## Hf9Mo4O3 (P63/mmc, No. 194), single Mo ↔ Hf site swap, charge: 0
ML-r²SCAN results
defect formation energy E_form of a closely spaced antisite pair: 2.1 eV

## dipalladium silicide (Pnma, No. 62), single Si ↔ Pd site swap, charge: 0
ML-r²SCAN results
defect formation energy E_form of a closely spaced antisite pair: 2.7 eV

## AlIO4 (C2/m, No. 12), single Al ↔ I site swap, charge: 0
ML-r²SCAN+U results
defect formation energy E_form of a closely spaced antisite pair: 2.2 eV

## barium iodate (P21, No. 4), single Ba ↔ I site swap, charge: 0
ML-r²SCAN+U results
defect formation energy E_form of a closely spaced antisite pair: 3.0 eV

## Sc3RhAu2 (P4/mmm, No. 123), single Au ↔ Rh site swap, charge: 0
ML-r²SCAN results
defect formation energy E_form of a closely spaced antisite pair: 0.2 eV

## IrMn2 (Fm-3m, No. 225), single Ir ↔ Mn site swap, charge: 0
ML-r²SCAN results
defect formation energy E_form of a closely spaced antisite pair: 1.0 eV

## InFe3O6 (Cm, No. 8), single Fe ↔ In site swap, charge: 0
ML-r²SCAN results
defect formation energy E_form of a closely spaced antisite pair: 0.5 eV

## YPtGa4Ge2 (R-3m, No. 166), single Ga ↔ Ge site swap, charge: 0
ML-r²SCAN results
defect formation energy E_form of a closely spaced antisite pair: 0.4 eV

## Mg3ZrO5 (P42/n, No. 86), single Zr ↔ O site swap, charge: 0
ML-r²SCAN results
defect formation energy E_form of a closely spaced antisite pair: 9.0 eV

## Sr8Hf3Ge5O24 (P4/m, No. 83), single Hf ↔ Ge site swap, charge: 0
ML-r²SCAN results
defect formation energy E_form of a closely spaced antisite pair: 0.3 eV

## Tl2Pb2Zr2TaNbO12 (Pm, No. 6), single Nb ↔ Tl site swap, charge: 0
ML-r²SCAN results
defect formation energy E_form of a closely spaced antisite pair: 3.6 eV

## MoCr2YAl2 (Cm), Y and Mo on each other's sites, charge: 0
ML-r²SCAN results
defect formation energy E_form of a closely spaced antisite pair: 1.7 eV

## Co7ZnB4 (Cmmm, No. 65), single Co ↔ Zn site swap, charge: 0
ML-r²SCAN results
defect formation energy E_form of a closely spaced antisite pair: 0.4 eV

## Ba2Mg2Sb2O (P63/mmc), Ba and Sb on each other's sites, charge: 0
ML-r²SCAN results
defect formation energy E_form of a closely spaced antisite pair: 6.0 eV

## Cu5AgAu4 (P4/mmm, No. 123), single Ag ↔ Cu site swap, charge: 0
ML-r²SCAN results
defect formation energy E_form of a closely spaced antisite pair: 0.0 eV

## Pr2CuO4 (I4/mmm), Cu and Pr on each other's sites, charge: 0
ML-r²SCAN results
defect formation energy E_form of a closely spaced antisite pair: 2.9 eV

## C14H12InF5O8 (Aea2, No. 41), single F ↔ O site swap, charge: 0
ML-r²SCAN+rVV10 results
defect formation energy E_form of a closely spaced antisite pair: 0.9 eV

## Nb4Rh5In (P4/mmm, No. 123), single Nb ↔ In site swap, charge: 0
ML-r²SCAN results
defect formation energy E_form of a closely spaced antisite pair: 0.3 eV

## ScFe6Ge4 (R-3m), Fe and Ge on each other's sites, charge: 0
ML-r²SCAN results
defect formation energy E_form of a closely spaced antisite pair: 2.0 eV

## SrPtSi (P213, No. 198), single Si ↔ Pt site swap, charge: 0
ML-r²SCAN results
defect formation energy E_form of a closely spaced antisite pair: 2.4 eV

## RuCr2S4 (Fd-3m, No. 227), single Ru ↔ Cr site swap, charge: 0
ML-r²SCAN results
defect formation energy E_form of a closely spaced antisite pair: 0.9 eV

## LaGaTe3 (P63cm, No. 185), single Ga ↔ La site swap, charge: 0
ML-r²SCAN results
defect formation energy E_form of a closely spaced antisite pair: 2.1 eV

## U3Hf3NbP8 (R-3m, No. 166), single Nb ↔ U site swap, charge: 0
ML-r²SCAN results
defect formation energy E_form of a closely spaced antisite pair: 1.6 eV

## CuMgSbO4 (Imma), Mg and Cu on each other's sites, charge: 0
ML-r²SCAN results
defect formation energy E_form of a closely spaced antisite pair: 0.1 eV